Approximate values: calculated results with some random noise added.

Property: (+/2+) charge transition level above the VBM; system: Hf(Ga)-N(O) in beta-gallium sesquioxide; approximate HSE06 value: about 1.8 eV.
Next is Sn on Si's site next to interstitial Li in α-quartz SiO2 (P3221) (remark: the host may rearrange around Sn_Si–Li_i(-1)), where approximate r2SCAN puts the (−/0) charge transition level above the VBM at 4.59 eV.
In the case of Si on La's site next to a vacancy of O in hexagonal La2O3 (P-3m1), the (2+/3+) charge transition level above the VBM from approximate HSE06 is about 3.7 eV.
We report the approximate PBE0 (2−/−) charge transition level above the VBM for N(O)-Fᵢ in cubic diindium trioxide (remark: N_O–F_i can rearrange into a lower defect) as about 2.34 eV.
